Surrogate-model predictions

Task: estimate the ML-predicted r2SCAN+rVV10 result for NbGa3(001)/InF3(10-14) (remark: this method failed a lab check: work of separation).
Answer: work of separation 1.66 J m⁻²

Q: What does ML-predicted r2SCAN+rVV10 give for Pnma TlAgTe(001) on P63/mmc Na3P(0001)?
A: The work of separation is 0.96 J m⁻².

Task: estimate the ML-predicted r2SCAN+rVV10 result for Mo2GaC(0001)/LuPd(110).
Answer: work of separation 3.59 J m⁻²

Task: estimate the ML-predicted r2SCAN+rVV10 result for ScGe2(010)/GaAs(110) (remark: this method failed a lab check: work of separation).
Answer: work of separation 1.46 J m⁻²

Task: estimate the ML-predicted r2SCAN+rVV10 result for WB(001)/Zr2Si(001).
Answer: work of separation 4.44 J m⁻²

Task: estimate the ML-predicted r2SCAN+rVV10 result for NaH(100)/MgSe2(100).
Answer: work of separation 0.36 J m⁻²

Task: estimate the ML-predicted r2SCAN+rVV10 result for Cu(001) on RhSi(110) (FeSi structure) (remark: this method has passed no lab check, and failed one on pairs that react).
Answer: work of separation 2.94 J m⁻²

Task: estimate the ML-predicted r2SCAN+rVV10 result for ZrTe(10-10)/Cu3Au(110).
Answer: work of separation 1.23 J m⁻²

Q: What does ML-predicted r2SCAN+rVV10 give for Ti4O5(001)/Ta(100)?
A: The work of separation is 3.02 J m⁻².

Task: estimate the ML-predicted r2SCAN+rVV10 result for P-3m1 BaMg2As2(10-11) on P212121 BeO2H2(001).
Answer: work of separation 0.64 J m⁻²

Q: What does ML-predicted r2SCAN+rVV10 give for LaS(100)/cubic C(100) (remark: this method failed a lab check: work of separation)?
A: The work of separation is 3.01 J m⁻².

Task: estimate the ML-predicted r2SCAN+rVV10 result for Nb6C5(11-1)/tetragonal ZrO2(101) (remark: this method failed a lab check: work of separation).
Answer: work of separation 2 J m⁻²

Task: estimate the ML-predicted r2SCAN+rVV10 result for Nb5Ge3(110)/hexagonal NbN(10-10).
Answer: work of separation 3.11 J m⁻²

Task: estimate the ML-predicted r2SCAN+rVV10 result for Ir(110)/HfRu(111).
Answer: work of separation 5.91 J m⁻²

Task: estimate the ML-predicted r2SCAN+rVV10 result for TmIn3(111)/In(101).
Answer: work of separation 1.4 J m⁻²

Task: estimate the ML-predicted r2SCAN+rVV10 result for Pd4Se(001)/Ta5N6(10-10).
Answer: work of separation 3.95 J m⁻²